Estimates for ideal, clean interfaces

ML-predicted r2SCAN+rVV10 run on Pm-3m Ti3AlC(111) on P-3m1 CaMg2N2(0001) (remark: this method failed a lab check: work of separation) finished: work per unit area to separate the interface into two free surfaces = 2.32 J m-2
ML-predicted r2SCAN+rVV10 run on TlBiS2(0001) with an As2Te3(001) overlayer finished: work per unit area to separate the interface into two free surfaces = 0.3 J m-2